* RaSb$_2$Se$_6$ [P$\bar{3}$1m], for T = 300 K: ML-DFT-r2SCAN k$_L$ (no isotope scattering) 1.62 W m-1 K-1
* aluminum zirconium molybdenum oxide (AlZr$_2$MoO$_6$) [R3], for T = 300 K: ML-r2SCAN+U k$_L$ (no isotope scattering) 9.7 W m-1 K-1
* ReTi2ScAcO7 [P-1], temp. 300 K: ML-r2SCAN+U k$_L$ (no isotope scattering) 4.6 W m-1 K-1
* Mn2Ga2S5 [P-3m1], at 300 K: ML-r2SCAN+rVV10 k$_L$ (no isotope scattering) 5.3 W m-1 K-1
* Sr$_3$VAs$_3$O [Pnma]: ML-r2SCAN+rVV10 isotope-pure κ$_{ph}$ at T = 300 K, averaged over directions (BTE, r2SCAN) 3.6 W m-1 K-1
* iridium silicide (IrSi) [Pa$\bar{3}$], for T = 300 K: ML-DFT-r2SCAN k$_L$ (no isotope scattering) 8.3 W m-1 K-1
* ordered Cs$_{0.125}$K$_{0.875}$Zn$_4$As$_2$P [P4/mmm], temperature: 300: ML-DFT-r2SCAN isotope-pure κ$_{ph}$ at T = 300 K, averaged over directions (BTE, r2SCAN) 1.24 W m-1 K-1
* Mn2In2O7 [Fd-3m], at 300 K: ML-r2SCAN+U k$_L$ (no isotope scattering) 3.23 W m-1 K-1
* Ba2NiPtO6 [P-3m1], at 300 K: ML-r2SCAN+U k$_L$ (no isotope scattering) 10.1 W m-1 K-1
* cadmium indium sulfide (CdIn$_2$S$_4$) [P1], temperature: 300: ML-DFT-r2SCAN isotope-pure κ$_{ph}$ at T = 300 K, averaged over directions (BTE, r2SCAN) 4.0 W m-1 K-1
* barium ruthenium phosphide (Ba$_2$RuP$_4$) [I$\bar{4}$2d], temperature: 300: ML-DFT-r2SCAN isotope-pure κ$_{ph}$ at T = 300 K, averaged over directions (BTE, r2SCAN) 1.93 W m-1 K-1
* Sr$_3$In$_2$Si$_6$O$_{18}$ [P6/mcc], temperature: 300: ML-DFT-r2SCAN isotope-pure κ$_{ph}$ at T = 300 K, averaged over directions (BTE, r2SCAN) 2.60 W m-1 K-1
* barium vanadium oxide (Ba$_3$V$_2$O$_7$) [P2$_1$/c], for T = 300 K: ML-DFT-r2SCAN k$_L$ (no isotope scattering) 1.45 W m-1 K-1
* strontium magnesium zinc arsenide (SrMgZnAs$_2$) [P$\bar{1}$]: ML-DFT-r2SCAN isotope-pure κ$_{ph}$ at T = 300 K, averaged over directions (BTE, r2SCAN) 2.32 W m-1 K-1
* Ca$_9$As$_2$Se$_6$ [Pm], for T = 300 K: ML-DFT-r2SCAN k$_L$ (no isotope scattering) 1.90 W m-1 K-1
* NASICON-type BaTi$_4$(PO$_4$)$_6$, for T = 300 K: ML-DFT-r2SCAN k$_L$ (no isotope scattering) 1.78 W m-1 K-1
* ZnAlSiO$_4$F [C2/c]: ML-DFT-r2SCAN isotope-pure κ$_{ph}$ at T = 300 K, averaged over directions (BTE, r2SCAN) 6.9 W m-1 K-1
* lithium scandium indium oxide (LiSc$_2$InO$_6$) [R$\bar{3}$], for T = 300 K: ML-r2SCAN+U k$_L$ (no isotope scattering) 4.7 W m-1 K-1
* PrGeH$_3$C$_3$O$_8$ [P$\bar{1}$], for T = 300 K: ML-DFT-r2SCAN k$_L$ (no isotope scattering) 2.14 W m-1 K-1
* mercury beryllium telluride (Hg$_3$Be$_{11}$Te$_{14}$) [P$\bar{4}$m2], temperature: 300: ML-r2SCAN+rVV10 isotope-pure κ$_{ph}$ at T = 300 K, averaged over directions (BTE, r2SCAN) 4.6 W m-1 K-1
* NiIn$_2$SbO$_8$ [Cmmm], for T = 300 K: ML-DFT-r2SCAN k$_L$ (no isotope scattering) 11.0 W m-1 K-1
* GaWO3(OH)3 [No. 173]: ML-DFT-r2SCAN isotope-pure κ$_{ph}$ at T = 300 K, averaged over directions (BTE, r2SCAN) 3.4 W m-1 K-1
* RaBi$_4$Ge$_2$Sn$_2$O$_{15}$ [R3m], temperature: 300: ML-DFT-r2SCAN isotope-pure κ$_{ph}$ at T = 300 K, averaged over directions (BTE, r2SCAN) 1.67 W m-1 K-1
* AlIO$_4$ [Cmcm], for T = 300 K: ML-DFT-r2SCAN k$_L$ (no isotope scattering) 8.5 W m-1 K-1